These calculated values have been blurred a little, so none is exact.

The approximate DFT-HSE06 prediction for the transition level above valence band (0/-1) of the La–C complex (La_{Zr}–C_{O}) in baddeleyite (zirconium oxide) is 3.25 eV.
The value we adopt for the approximate r²SCAN+rVV10 with HSE06 band edges electron barrier from the lower sheet into the upper of the BN/In2Se3-oct vdW heterojunction is about 4.72 eV.
Going by approximate DFT-HSE06, the transition level below conduction band (+3/+1) for an As-site vacancy (V_{As}) in GaAs (gallium monoarsenide) (remark: v_As can rearrange into a lower defect) should be about 1.64 eV.
When a Nb3Ge(110) (Pm-3n)/CdTe(110) (F-43m) junction (remark: this method failed a lab check: work of separation) is treated with approximate r²SCAN+rVV10, the work of separation is about 2.14 J/m².
Method: approximate r²SCAN (Ansatz, on VASP's structure); property: segregation energy from the bulk; structure: Ga for Si in plane 3 (site 1, with 4 Si as neighbours) at a contact of amorphous Ti0.50Si0.50 on Si, sample 2; value: about -1.15 eV.
Within approximate LDA (Quantum ESPRESSO, on a learned potential's structure, mesh ang: 32), the segregation energy per defect for a Σ = 3 (111) boundary in iridium with one S_Ir per 3× cell at the site of large free volume comes to about -0.4 eV.
Approximate DFT-r2SCAN puts the transition level above valence band (+2/0) for an O-site vacancy (V_{O}) in θ-aluminium oxide at 3.0 eV.
The approximate DFT-r2SCAN functional places the vacancy formation energy for Ge migration by the vacancy mechanism in Ru (P63/mmc, hcp, on Ru's site, paired with a vacancy of Ru) at about 3.20 eV.
Note that the approximate DFT-HSE06 metastable transition level below conduction band (-1/-2) for a Zr-site vacancy (V_{Zr}) in monoclinic zirconium oxide (remark: the host may rearrange around v_Zr(-1); v_Zr can rearrange into a lower defect) is about 2.91 eV.
The table lists the approximate DFT-HSE06 binding energy (positive if they attract) (between neutral defects) for the Si–Mg complex (Si_{C}–Mg_{C}) in cubic diamond (carbon) as 2.44 eV.
The approximate DFT-HSE06 value of the transition level above valence band (+2/+1) for the Ti–Si complex (Ti_{Zr}–Si_{Zr}) in m-zirconium oxide (remark: the host may rearrange around Si_Zr–Ti_Zr(+2)) is about 0.3 eV.
This section concerns B in place of Ge or Si at the interface of Si0.75Ge0.25 on Si(110) (1.19×10¹⁴ per cm²) (remark: the alloy is an ordered stand-in), whose segregation energy (from the interior of Si0.75Ge0.25) in approximate DFT-HSE06 is 0.05 eV.
Q: What is the approximate r²SCAN+rVV10 unrelaxed work of separation for the monolayer phosphorene/Cu3Au(111) interface? A: 2.09 J/m².
Next is P in place of As at the interface of AlAs on GaAs(001) (1.56×10¹⁴ per cm²), where approximate DFT-r2SCAN puts the energy relative to the main interface site (in place of As, in the second atomic layer of AlAs) at about 0.0 eV.
